ML-r²SCAN gives BaPdNpS3 [Cmcm, no. 63] a vibrational free energy F_vib at T = 100 K of 23.7 meV per atom. ML-r²SCAN gives Mg3Ga3Al [C2/m, no. 12] a vibrational free energy F_vib at T = 100 K of 27.7 meV per atom.